None of the values below was calculated or measured; each is a machine-learned estimate of what the named method would yield. Some random noise has been added.

Question: For the Zr interstitial attached to a single As2V defect in Ge (Fd-3m) (remark: all defects neutral), what is the incremental interstitial binding energy in ML-predicted HSE06? Answer: 2.14 eV.
Here the neutral binding energy (referenced to the two isolated neutral defects, positive if pairing is favoured) for Mn on a host lattice site as a nearest neighbour of the Pd_Ge substitutional defect in germanium is given by ML-predicted HSE06 as 0.7 eV.
Note that the ML-predicted HSE06 defect-pair binding energy (all species neutral, positive for attraction) for N substituting for Si immediately neighbouring one Ti atom in place of a host Si atom in silicon is 2.45 eV.
The short answer is that the ML-predicted HSE06 defect-pair binding energy (all species neutral, positive for attraction) for SiGe (F-43m) containing the O_Si substitutional defect and W occupying one Ge site as nearest neighbours is about 2.6 eV.
For reference, the ML-predicted HSE06 pairing energy (isolated neutral defects minus neutral pair, positive if bound) for one Sr atom in place of a host Si atom in the first coordination shell of Ag occupying one Si site in SiGe is 0.7 eV.
In this work, the defect-pair binding energy for the W interstitial as a nearest neighbour of Sc on the Ge sublattice in SiGe, ordered as zinc blende (the real alloy is random) (remark: all defects neutral) at the ML-predicted HSE06 level is 1.8 eV.
System: the vacancy-centred B3V cluster in Si after capturing the Fe_i defect; functional: ML-predicted HSE06; sequential binding energy (energy with which the preformed neutral cluster holds one further neutral interstitial): 3.0 eV.
Here the defect-defect binding energy for substitutional W on the Si site and N at an interstitial site on neighbouring sites in SiGe, ordered as zinc blende (the real alloy is random) (remark: all defects neutral) is given by ML-predicted HSE06 as 2.05 eV.
According to ML-predicted HSE06, the total neutral-cluster binding energy for a monovacancy with three S substituted in its first shell in silicon equals about 8.1 eV.
